Surrogate-model predictions

- Co2MnSn(110)/BaHCl(001): ML-predicted r²SCAN+rVV10 (remark: this method failed a lab check: work of separation) work of separation 0.5 J/m²
- Nb4O5(101)/Tc(10-10): ML-predicted r²SCAN+rVV10 work of separation 2.8 J/m²